Estimates, from a fitted model

# ML-estimated thermal conductivity λ [W/m·K]; ML-estimated highest zone-centre phonon frequency [cm⁻¹]; ML-estimated polycrystalline bulk modulus [GPa]
Na$_{3}$AsSSe$_{3}$ (I$\bar{4}$3m) = 0.78, 356, 23.1
Sr$_{0.15}$Pb$_{0.85}$Se = 0.87, 94.9, 51
MnCr$_{2}$Se$_{4}$ = 2.90, 283, 71
Ga2TiO5 = 4.86, 835, 170
LiY$_{0.9}$Lu$_{0.1}$F$_{4}$ = 4.90, 478, 82
K$_{0.96}$Rb$_{0.04}$Br = 2.68, 124, 15.1
BiCu4S8 = 1.25, 402, 57
CeOSbSe$_{1.75}$S$_{0.25}$ = 0.66, 447, 64
SmPt4Sn = 7.3, 220, 176
SrBr2O4 (Ccce) = 1.44, 748, 38.1
Zn$_{0.32}$Mn$_{0.68}$Te = 2.69, 204, 38.7
Na$_{11}$In$_{6}$Bi$_{9}$ = 9.4, 171, 25.3
AsCoTi = 10.1, 328, 170
BiAs$_{6}$Te$_{4}$ = 0.84, 202, 45.8
HfS5 = 5.1, 516, 25.0
NH$_{4}$H$_{2}$NbS$_{4}$ (I$\bar{4}$2d) = 1.45, 2645, 15.6
KGd(MoS4)2 = 1.60, 498, 25.6
Hf$_{3}$Sb$_{4}$Pt$_{3}$ = 2.43, 218, 140
ZnSeSO = 1.90, 769, 29.8
CrIn$_{2}$Sb$_{2}$ = 1.69, 224, 50.0
K3YbTe3O12 = 2.06, 836, 73
I$_{2}$O$_{7}$ = 5.6, 910, 28.2
Na2SiSe3 = 0.94, 480, 23.5
Al2GeO5 = 8.5, 985, 155
BiSBr$_{0.11}$H$_{0.89}$ = 0.73, 1453, 27.0
Gd$_{3}$AlO$_{6}$ = 3.06, 734, 145
GeCl$_{2}$ = 1.57, 310, 19.2
CuIr$_{2}$S$_{3.48}$Al$_{0.52}$ = 3.56, 461, 126
NaErS2C8 = 7.8, 1836, 52
Nb0.9Eu0.1 = 18.1, 235, 141
Cd$_{0.49}$Be$_{0.51}$Se = 3.21, 502, 70
Bi0.07In0.93 = 22.7, 118, 40.3